Rh11AlCa6Sr3Ba3 [I4mm] by ML-r2SCAN+rVV10 => bulk modulus 43.9 GPa
amorphous GeSiSbTe (atomic ratio Ge:Si:Sb:Te = 9:9:24:58) by an ML model of a learned potential => density 5.40 g/cm³
bilayer of CrAgRh2Se6 by ML-r2SCAN+rVV10 (remark: this method failed a lab check) => work of separation 0.469 J/m²
Al [Fd-3m], single molybdenum impurity atom by ML-r2SCAN => heat of solution from its element -0.71 eV
BaSiF6 [R-3m], P replacing Si, defect formation energy minimized over growth conditions by ML-r2SCAN with HSE06 band edges (remark: further charges may be stable) => formation energy with Fermi level in mid gap 0.45 eV
Sn2Cr6MgTe8Se6 [R3m] by ML-r2SCAN (remark: without LO-TO splitting) => highest zone-center phonon 276 cm⁻¹
PdTa6Sb [Cmcm] by ML-r2SCAN => formation energy -0.10 eV per atom
amorphous Ba–Zr–Hf–O–N (19.2 at.% Ba, 14.2 at.% Zr, 8.3 at.% Hf, 46.7 at.% O and 11.7 at.% N) by ML-r2SCAN+rVV10 (remark: a learned potential made the glass) => density 6.01 g/cm³
ordered Sr0.5Ca0.5Ag5 [Pmmm] by ML-r2SCAN => shear modulus 25.5 GPa
InAs/GaAs0.9375Sb0.0625 heterojunction, strained to In0.75Al0.25As (001) by ML-HSE06 + SOC (remark: this method failed a lab check) => electron barrier from the first layer into the second 0.25 eV
Hg11Mn4 [Ibam] by ML-r2SCAN (remark: without LO-TO splitting) => highest zone-center phonon 176 cm⁻¹
HgAg2SiTe2Se2 [C2], interstitial Al by an ML model of the study of a defect (r2SCAN+rVV10, against HSE06's band edges) (remark: further charges may be stable) => defect's formation energy in mid-gap, under the growth that favours it 2.19 eV
amorphous AlSe (atomic ratio Al:Se = 7:93) by ML-HSE06 (remark: a learned potential made the glass) => estimated gap without tail states 2.13 eV
Sr3P2O8 [R-3m], (01-12) face, from the bulk band edges by ML-r2SCAN => ionization energy 6.41 eV
NbAg3S4 [P-43m], W replacing Nb, defect formation energy minimized over growth conditions by ML-r2SCAN+rVV10 with HSE06 band edges (remark: further charges may be stable) => formation energy with Fermi level in mid gap 1.64 eV
LaGaO3/PbZrO3 heterojunction, strained to K0.5Ag0.5TaO3 (001) by an ML model of a dielectric-dependent hybrid + SOC (remark: this method failed a lab check) => hole barrier from the first layer into the second -0.87 eV
Sn3Au2Pd [R-3c] by ML-r2SCAN => plasma frequency 6.34 eV
NiCuAu4 [C2/m], (010) surface by ML-RPBE => adsorption energy of O by RPBE 2.10 eV
Ba2PCl [I41/amd] by ML-HSEsol => electronic permittivity 5.12
Sn3FeGa3I2O8 [P21] by ML-r2SCAN+rVV10 => bulk modulus 36.5 GPa
Mo4Li4V3 [C2/m], (331) face by ML-r2SCAN => surface energy 1.32 J/m²
PbTiO3/KTa0.75Nb0.25O3 heterojunction, strained to NaSbO3 (001) by an ML model of a dielectric-dependent hybrid + SOC (remark: this method failed a lab check) => hole barrier from the first layer into the second 1.45 eV
C solute in Pt at 750 K by ML-r2SCAN => free energy of segregation to grain boundaries -0.32 eV
CaYSnGe2Pt [P-3m1] by ML-r2SCAN => shear modulus 37.8 GPa
Yb3Ge5 on top of AlN(10-10) by ML-r2SCAN with HSE06 band edges (remark: this method failed a lab check) => electron barrier 2.52 eV
Ca3NiPtO6 [R3], (01-12) surface, from the bulk band edges by ML-r2SCAN+U => ionization energy 4.53 eV
Cu3SiO5 [P2/m] by ML-r2SCAN => formation energy -1.45 eV per atom
CdSb15O24 [I4/mmm] by ML-r2SCAN => estimated band gap 0.00 eV
amorphous GeSiSeS (atomic ratio Ge:Si:Se:S = 13:11:48:28) by ML-r2SCAN+D3 (remark: a learned potential made the glass) => formation energy -0.24 eV/atom
amorphous Hf–Si–Nb–O (20.1 at.% Hf, 10.2 at.% Si, 2.6 at.% Nb and 67.1 at.% O) by ML-r2SCAN (remark: a learned potential made the glass) => static dielectric constant 12.7
ScRaF5 [P21] by ML-r2SCAN => electron effective mass 12.5 electron masses
C7H9ClN4O2 [P-1] by ML-r2SCAN+rVV10 => formation energy -0.25 eV per atom